Predictions of a model fitted to DFT for real and hypothetical materials (not calculations).

[ML-r2SCAN+rVV10] rubidium chromium sulfide RbCr3S5 (C2/m): hole effective mass m_h* = 2.95 mₑ
[ML-r2SCAN+U] MnTi4GeO12 (R3): hole effective mass m_h* = 5.5 mₑ
[ML-r2SCAN+rVV10] CaTcCl6 (Pmmn): hole effective mass m_h* = 6.4 mₑ
[ML-r2SCAN+rVV10] Tl3IBr2 (P-3m1): hole effective mass m_h* = 0.40 mₑ
[ML-r2SCAN+U] BeNiAs2O7 (P1): hole effective mass m_h* = 10.6 mₑ
[ML-r2SCAN+U] magnesium hexafluorotitanate (C2/c): hole effective mass m_h* = 10.7 mₑ
[ML-r2SCAN+rVV10] Al13H12Cl4O2S2 (P-1): hole effective mass m_h* = 3.8 mₑ
[ML-r²SCAN] CaScClO6 (P-31c): hole effective mass m_h* = 6.6 mₑ
[ML-r2SCAN+rVV10] BaYCuTe2Se (Cmcm): hole effective mass m_h* = 0.53 mₑ
[ML-r²SCAN] thallium scandium sulfide TlSc5S8 (C2/m): hole effective mass m_h* = 1.05 mₑ
[ML-r²SCAN] Ca3(AsO4)2 (P21/c): hole effective mass m_h* = 10.4 mₑ
[ML-r²SCAN] barium magnesium zirconium oxide BaMg2Zr2O7 (Cc): hole effective mass m_h* = 4.2 mₑ
[ML-r²SCAN] cesium zinc palladium fluoride CsZnPdF6 (Imma): hole effective mass m_h* = 1.98 mₑ
[ML-r2SCAN+rVV10] copper magnesium gallium selenide CuMg2GaSe4 (I-4): hole effective mass m_h* = 1.45 mₑ
[ML-r²SCAN] Y3ONSe2 (C2/m): hole effective mass m_h* = 1.29 mₑ
[ML-r2SCAN+rVV10] C19H16FeOS (P1): hole effective mass m_h* = 23.6 mₑ
[ML-r2SCAN+U] HgNiGe2O6 (P21/m): hole effective mass m_h* = 5.8 mₑ
[ML-r2SCAN+rVV10] K4Na2LaYCl12 (Pmm2): hole effective mass m_h* = 7.6 mₑ
[ML-r²SCAN] BaMo4Rh2S4O8 (C2/m): hole effective mass m_h* = 2.00 mₑ
[ML-r2SCAN+U] barium iron manganese fluoride BaFeMnF6 (P312): hole effective mass m_h* = 29.9 mₑ
[ML-r²SCAN] CdSrBiNbO6 (P222): hole effective mass m_h* = 1.32 mₑ
[ML-r2SCAN+rVV10] Cs10BrClO12 (Pna21): hole effective mass m_h* = 14.1 mₑ
[ML-r²SCAN] Sr3O(CO4) (I4/mcm): hole effective mass m_h* = 1.75 mₑ
[ML-r2SCAN+rVV10] C6H11Cd2Cl5N2O3 (P-1): hole effective mass m_h* = 6.7 mₑ
[ML-r²SCAN] BeGeN2 (P-4m2): hole effective mass m_h* = 0.84 mₑ
[ML-r²SCAN] LuScO3 (Pnma): hole effective mass m_h* = 1.81 mₑ
[ML-r²SCAN] Rb2BaSr3Cl2O12 (R-3): hole effective mass m_h* = 7.0 mₑ
[ML-r²SCAN] Ti9GeO20 (C2/m): hole effective mass m_h* = 2.17 mₑ
[ML-r2SCAN+rVV10] sodium aluminum arsenide Na3AlAs2 (Ibam): hole effective mass m_h* = 1.05 mₑ
[ML-r²SCAN] C26H30O19 (C2): hole effective mass m_h* = 15.2 mₑ
[ML-HSE06 with spin-orbit coupling where it matters, averaged at 300 K, over all directions] thallium cadmium telluride Tl4CdTe3 (I4/mcm): ⟨m_h*⟩ (HSE06) = 0.279 mₑ
[ML-r2SCAN+rVV10] Dy2Se5O13 (P-1): hole effective mass m_h* = 4.5 mₑ